Estimates, from a fitted model

# ML-estimated c-axis lattice constant [Å]; ML-estimated total thermal conductivity [W/(m K)]; ML-estimated tensile modulus [GPa]
Tb₃BSeO₉ (P6₃, no. 173) is 6.17, 1.98, 141
Ga<sub>4</sub>CSBr<sub>6</sub> (No. 160) is 13.44, 1.18, 22.0
GePbSeO6 (P312) is 5.56, 3.18, 130
LaBr<sub>3</sub>O<sub>9</sub> (No. 173) is 6.91, 1.41, 45.1
GdFe3B4S12 (R32) is 10.32, 2.36, 67
Ca2Ti2Sb2OF2 (I4/mmm) is 21.07, 1.74, 96
Y<sub>2</sub>V<sub>0.96</sub>Ni<sub>11.04</sub>As<sub>7</sub> (No. 174) is 3.648, 2.99, 168
NaMn<sub>3</sub>H<sub>6</sub>S<sub>8</sub>O<sub>24</sub> (No. 148) is 12.84, 1.80, 42.4
Nb2AsB0.42C0.58 (P63/mmc) is 11.42, 25.5, 305
Y<sub>3</sub>Pt<sub>0.5</sub>Sn<sub>0.15</sub>Si<sub>0.85</sub>S<sub>7</sub> (No. 173) is 5.91, 1.11, 88
CdCoBF<sub>2</sub>O<sub>3</sub> (No. 190) is 9.56, 3.08, 101
Sr<sub>3</sub>In<sub>1.2</sub>Co<sub>0.8</sub>O<sub>6</sub> (No. 167) is 13.29, 1.83, 150
Re<sub>0.94</sub>Ru<sub>0.06</sub> (No. 194) is 6.86, 40.6, 458
LaB<sub>2</sub>Ag<sub>2</sub> (No. 139) is 9.83, 22.1, 123
TiCuSiAs (No. 129) is 9.16, 16.6, 191
AgBSe<sub>2</sub> (No. 161) is 10.28, 0.91, 32.2